# Properties predicted by machine learning for real and hypothetical materials (not simulated directly)

tetragonal AlS in I4/mmm, no. 139, (310) surface by ML-r2SCAN meta-GGA -> surface energy 0.24 J/m²
orthorhombic PtLaGe in Pmmn, no. 59, neutral Pt vacancy defect, Pt-rich by ML-r2SCAN meta-GGA -> defect formation energy 2.28 eV